These calculated values have been blurred a little, so none is exact

| Compound | Symmetry | System | Theory | Remark | Result |
|---|---|---|---|---|---|
| w-AlN | - | C_N substitution next to zirconium substituting for aluminum | approximate HSE06 | - | complex binding energy, C_N(-1) + Zr_Al(0) → C_N–Zr_Al(-1) 0.03 eV |
| rock-salt MgO | - | nearest-neighbour configuration of Na at a site normally held by Mg and Al on the Mg sublattice | approximate HSE06 | - | binding energy, neutral complex from neutral partners 6.72 eV |
| α-Al2O3 | - | Ca on Al's site next to Cl on O's site | approximate HSE06 | - | binding energy associated with Ca_Al(-1) + Cl_O(+1) → Ca_Al–Cl_O(0) 0.8 eV |
| HfO2 | Pca21 | single Ta atom replacing Hf in the first coordination shell of C occupying one O site | approximate HSE06 | - | energy gain upon C_O(+2) + Ta_Hf(+1) → C_O–Ta_Hf(+3) 0.3 eV |
| ZnTe | - | As(i), q = +1, zinc-blende | approximate r2SCAN | - | diffusion barrier (in all three dimensions) 0.58 eV |
| alpha-quartz SiO2 | - | S on the O site paired with substitutional Zr on the Si sublattice | approximate HSE06 | the host may rearrange around S_O–Zr_Si(+2); S_O(+2) may not be converged; the host may rearrange around S_O(+2) | energy gain upon S_O(+2) + Zr_Si(0) → S_O–Zr_Si(+2) 2.04 eV |
| 3C-SiC | - | nearest-neighbour configuration of a vacant C site and substitutional B on the C site | approximate HSE06 | - | thermodynamic 0/-1 level above the valence band 1.69 eV |
| monoclinic ZrO2 | - | first-neighbour pair formed by substitutional Nb on the Zr site and Ga occupying one Zr site | approximate HSE06 | - | binding energy (positive if they attract) (between neutral defects) 3.68 eV |
| β-Si3N4 | - | extra, interstitial O atom next to an O atom at an interstitial site | approximate HSE06 | O_i–O_i(-4) may not be converged; O_i–O_i can rearrange into a lower defect | -2/-4 thermodynamic level (from VBM) 3.96 eV |
| zinc-blende CdTe | - | first-neighbour pair formed by a single As atom replacing Te and the Cd monovacancy | approximate HSE06 | As_Te–v_Cd(+2) can rearrange into a lower defect; the host may rearrange around As_Te–v_Cd(-1); As_Te–v_Cd can rearrange into a lower defect | transition level above valence band (+2/-1) 0.54 eV |
| diamond cubic Si | - | Si_i interstitial beside Ga on the Si site | approximate HSE06 | Ga_Si–Si_i(+1) has rearranged away from the named sites | fixed-charge binding energy (q = +1) 2.13 eV |
| rhombohedral LaAlO3 | R-3c | nearest-neighbour configuration of interstitial H and a vacancy on the Al sublattice | approximate HSE06 | - | binding energy (positive if they attract) (v_Al(-3) + H_i(+1) → v_Al–H_i(-2)) 2.27 eV |
| zircon, ZrSiO4 | - | F on O's site next to F on O's site | approximate HSE06 | the host may rearrange around F_O(-1) | association energy for F_O(-1) + F_O(-1) → F_O–F_O(-2) -0.25 eV |
| cubic diamond (C) | - | V_C defect paired with B at a site normally held by C at nearest-neighbour distance | approximate HSE06 | - | binding energy of the complex formed via B_C(-1) + v_C(0) → B_C–v_C(-1) 1.41 eV |
| β-Ga2O3 | C2/m | Fe on Ga's site next to interstitial Li | approximate HSE06 | - | binding energy of the pair in charge state 0 0.68 eV |
| AlAs | - | Te_As + V_As complex, q = 0, zinc-blende | approximate r2SCAN | - | rate-limiting migration barrier (in all three dimensions) 2.78 eV |
| wurtzite ZnO | - | O vacancy with a vacant Zn site as its nearest neighbour | approximate HSE06 | - | binding energy evaluated at the conduction band's bottom 1.01 eV |
| wurtzite GaN | P63mc | carbon at a nitrogen site paired with germanium at a gallium site | approximate HSE06 | - | binding energy of the complex formed via C_N(0) + Ge_Ga(+1) → C_N–Ge_Ga(+1) -0.15 eV |
| Ir | - | Zn_Ir–V_Ir pair, fcc | approximate r2SCAN | - | rate-limiting migration barrier (in all three dimensions) 2.67 eV |
| HfZrO4 | Pc | C on the O site next to La in place of one Hf atom, an ordered alloy | approximate HSE06 | - | (-1/-3) level measured from the valence band maximum 3.27 eV |
| cubic Sc2O3 | - | vacant oxygen site beside an oxygen vacancy | approximate HSE06 | - | E(+3/+2) − E_VBM 3.45 eV |
| bulk hexagonal BN | - | H interstitial paired with one C atom in place of a host N atom at nearest-neighbour distance | approximate HSE06 | C_N–H_i(-2) is lower with its parts further apart | energy released by the reaction C_N(-1) + H_i(-1) → C_N–H_i(-2) -0.83 eV |
| Ta | Im-3m | interstitial C atom, bcc | approximate r2SCAN | - | diffusion barrier (in all three dimensions) 2.16 eV |
| hexagonal La2O3 | P-3m1 | nearest-neighbor pair of a vacant La site and Si at a La site | approximate HSE06 | the host may rearrange around Si_La–v_La(+1); Si_La–v_La can rearrange into a lower defect | transition level above valence band (+1/-2) 1.41 eV |